Compound; Functional; Remark; Result
InAs0.0625P0.9375/ZnS0.4375Se0.5625 on GaAs(001); ML-HSE06 + SOC; this method failed a lab check; conduction-band offset (ZnS0.4375Se0.5625 minus InAs0.0625P0.9375) 0.4 eV
GaAsSb (Sb fraction 0.75)/GaPSb (Sb fraction 0.4375), strained to GaAs (001); ML-HSE06 + SOC; this method failed a lab check; conduction-band offset (GaP0.5625Sb0.4375 minus GaAs0.25Sb0.75) 0.1 eV